ML estimates for possibly hypothetical materials.

ML-r2SCAN meta-GGA run on Na₂PbCr₂O₆ (sodium lead chromium oxide) (C2/m), (131) surface finished: surface energy = 0.77 J m⁻²
ML-HSE06 hybrid DFT run on Li₄CaP₂ (lithium calcium phosphide) (R-3m), point defect Pᵢ (remark: further charges may be stable) finished: acceptor ionization energy (0/-1) = 0.85 eV
ML-r2SCAN meta-GGA run on LiScO₂ (lithium scandium oxide) (R-3m), (01-12) surface, from the bulk band edges finished: IP = 5.95 eV
ML-r2SCAN meta-GGA run on O solute in Cu at 750 K finished: free energy change per solute atom on segregation from the bulk to grain boundaries = -0.81 eV
ML-r2SCAN+rVV10 run on Si₂As₂Au₄SeS₈(20-1) surface (C2/m), from the bulk band edges finished: IP = 5.80 eV
ML-HSE06 hybrid DFT run on CaAgCdO3 (P-1) finished: heat of formation = -1.35 eV/atom
ML-r2SCAN+U run on AlVO(BO₃) (Pnma) finished: hole effective mass = 14.1 mₑ
ML-r2SCAN with HSE06's shift run on a-As₆₄Sb₁₀P₉Te₁₇ (remark: a learned potential made the glass; this method failed a lab check) finished: estimated optical band gap (Tauc) = 0.53 eV
ML-r2SCAN meta-GGA run on YBiCr₂(BO₃)₄(01-1) surface (P-1) finished: IP = 5.61 eV
ML-r2SCAN meta-GGA run on Sc3Ti16V21Si24 (P-4m2) finished: rigidity modulus = 95 GPa
ML-r2SCAN meta-GGA run on NbRuLa intermetallic (F-43m), (110) surface finished: E_ads(H) from r2SCAN = -0.90 eV
ML-r2SCAN meta-GGA run on La3Ag8In3 (C2/m), neutral La vacancy, La-rich finished: E_form = 2.80 eV